These calculated values have been blurred a little, so none is exact

When a Si–Ti defect pair (Si_{C}–Ti_{Si}) in 4H-SiC is calculated with approximate HSE06, the binding energy (positive if they attract) (Si_C(+1) + Ti_Si(0) + 2 h⁺ → Si_C–Ti_Si(+3)) is 1.71 eV.
When Ga on Si's site next to interstitial Li in α-quartz SiO2 (P3221) is calculated with approximate HSE06 (remark: Ga_Si–Li_i can rearrange into a lower defect), the binding energy (positive if they attract) (between neutral defects) is 7.3 eV.
When C on O's site next to F on O's site in monoclinic HfO2 (P21/c) is calculated with approximate HSE06, the binding energy (positive if they attract) (C_O(+1) + F_O(+1) → C_O–F_O(+2)) is -0.08 eV.
We ran approximate HSE06 on a Ca–Sn defect pair (Ca_{Ga}–Sn_{Ga}) in beta-Ga2O3 (C2/m, No. 12) and found that its binding energy (positive if they attract) (Ca_Ga(0) + Sn_Ga(+1) → Ca_Ga–Sn_Ga(+1)) is 0.33 eV.
We ran approximate HSE06 on Cu on Ga's site next to Te on As's site in zinc-blende GaAs (F-43m) and found that its transition level above valence band (0/-1) is 0.52 eV.
We ran approximate r2SCAN on Sb interstitial migration in zinc-blende ZnS (F-43m, No. 216) (q = +1) and found that its migration barrier (in all three dimensions) is 1.03 eV.
When a Li–Ti defect pair (Li_{Al}–Ti_{Al}) in 2H-AlN is calculated with approximate HSE06, the binding energy (positive if they attract) (Li_Al(-1) + Ti_Al(+1) → Li_Al–Ti_Al(0)) is 1.07 eV.
We ran approximate r2SCAN on Te migration by the vacancy mechanism in AlAs (F-43m) (zinc-blende, on As's site, paired with a vacancy of As, charge +2) (remark: The guest and the vacancy have formal charges of one sign, so they may repel, and be kept together only by the definition) and found that its migration barrier (in all three dimensions) is 3.16 eV.